Estimates, from a fitted model

# ML-estimated total thermal conductivity [W m⁻¹ K⁻¹]; ML-estimated mean atomic volume [Å³/atom]; ML-estimated melting point [K]
BaIn<sub>2</sub>GeS<sub>6</sub>, 0.8, 24.9, 1267
Sc<sub>1.4</sub>Y<sub>0.6</sub>Si<sub>2</sub>S<sub>7</sub>, 1.8, 22.0, 1378
La<sub>3</sub>Sb<sub>3</sub>TeSe<sub>6</sub>O<sub>5</sub>, 1.1, 23.6, 1256
Na2CuPr4O14·2H2O (P-1), 1.9, 12.47, 1037
AsErNa10Sb6Si2, 0.9, 27.4, 1017
Mn<sub>0.95</sub>Fe<sub>0.05</sub>N, 19, 9.52, 1650
BrCl3 (P-1), 1.1, 28.8, 209
Hf<sub>0.62</sub>Cs<sub>0.38</sub>FeSb, 2.6, 23.8, 1583
Cs2La4O7, 1.3, 20.3, 1920
Li<sub>0.77</sub>Ag<sub>0.23</sub>InSe<sub>2</sub>, 2.1, 25.5, 1120
EuGePd<sub>3</sub>, 11, 17.93, 1368
cobalt(III) oxide, 17, 8.95, 1777
EuAg<sub>2</sub>Cl<sub>4</sub>, 0.58, 25.0, 794
V3Se4I, 1.8, 21.8, 1415
GdH11Br2O6, 1.5, 11.53, 624
SnRhV, 10, 17.85, 1592
Mn<sub>0.3</sub>Co<sub>0.7</sub>Bi<sub>2</sub>S<sub>4</sub>, 0.9, 22.8, 1049
Li<sub>0.98</sub>Ag<sub>0.02</sub>F, 8, 8.36, 1035
HoRh2Ge2, 19, 17.15, 1884
TbRu2O2, 19, 13.03, 1952
potassium diiodoargentate, 0.41, 36.6, 692
NaAgSe, 0.78, 21.8, 1153
orthorhombic O<sub>2</sub>PbSn (Pnma), 2.6, 18.62, 1145
calcium phosphide, 3.9, 27.0, 1817
monoclinic Y<sub>2</sub>TiO<sub>5</sub> (C2/c), 4.8, 13.67, 2350
Cs<sub>8</sub>Ag<sub>3</sub>Sb<sub>3</sub>PdCl<sub>22</sub>, 0.45, 30.8, 745
Zn1.06Cu2.09Ge0.95Se3.85S0.15 (I-4), 2.7, 21.6, 1145
bismuth phosphide, 7.7, 25.9, 775
Zr0.27Si0.73Bi2O5, 1.1, 14.28, 1384
Li<sub>6</sub>S<sub>7</sub>Sn<sub>2</sub>, 3.3, 20.9, 1139
BaGe0.5Ti0.5S3, 0.57, 24.7, 1365
Hg<sub>3</sub>GeTe<sub>4</sub>, 0.58, 30.9, 729